Machine-learning estimates, not calculations

[ML-DFT-HSE06] 2H-MoS2 (P6_3/mmc), interstitial Be atom next to substitutional Sn on the Mo site: complex binding energy (EF at the VBM, positive = bound) = 1.23 eV
[ML-predicted DFT-HSE06] 4H-SiC (P63mc), B on C's site next to N on Si's site: complex binding energy (EF at midgap, positive = bound) = 2.05 eV